Machine-learning estimates, not calculations

P-62m Pd2Ge(11-21) on Pm-3m PaIr3(111) by ML-predicted r2SCAN+rVV10 => work of separation 3.5 J/m²
Pm-3m BaZrO3(110) on Fm-3m Li2S(110) by ML-predicted r2SCAN+rVV10 => work of separation 1.2 J/m²
P63/mmc CuS(0001) on I4/mmm TaNi2(001) by ML-predicted r2SCAN+rVV10 => work of separation 3 J/m²
tetragonal copper dialuminide (110)/cubic Sc3InN(111) by ML-predicted r2SCAN+rVV10 => work of separation 2.6 J/m²
Fm-3m Ag(111) on Cmce CoGe2(201) by ML-predicted r2SCAN+rVV10 => work of separation 1.9 J/m²
orthorhombic TaNi3(010)/cubic indium phosphide (110) by ML-predicted r2SCAN+rVV10 (remark: this method failed a lab check: work of separation) => work of separation 3.2 J/m²
Im-3m Mo(110) on Cmce Ta3I7(001) by ML-predicted r2SCAN+rVV10 (remark: this method failed a lab check: work of separation) => work of separation 0.9 J/m²
tetragonal silver indium selenide (110)/rhombohedral iridium trifluoride (10-14) by ML-predicted r2SCAN+rVV10 => work of separation 1.9 J/m²
monoclinic Hf2Te(001)/cubic lanthanum monosulfide (100) by ML-predicted r2SCAN+rVV10 => work of separation 1 J/m²
Fddd Ag2SO4(001) on I41/amd TbPO4(110) by ML-predicted r2SCAN+rVV10 => work of separation 1.1 J/m²
orthorhombic iron monoboride (210)/tetragonal PaAs2(001) by ML-predicted r2SCAN+rVV10 => work of separation 2.1 J/m²
hexagonal nickel antimonide (0001)/orthorhombic molybdenum digermanide (100) by ML-predicted r2SCAN+rVV10 => work of separation 3.2 J/m²
P21/m TaSe3(001) on Fm-3m KI(110) by ML-predicted r2SCAN+rVV10 (remark: this method failed a lab check: work of separation) => work of separation 0.3 J/m²
Pa-3 RuTe2(110) on Pnnm CaBr2(010) by ML-predicted r2SCAN+rVV10 => work of separation 0.6 J/m²
tetragonal Rb2CaH4(001)/orthorhombic Ag2BaSnS4(001) by ML-predicted r2SCAN+rVV10 => work of separation 0.3 J/m²
P-6m2 ZrTe(10-11) on I4/m Nb5Se4(110) by ML-predicted r2SCAN+rVV10 => work of separation 1.7 J/m²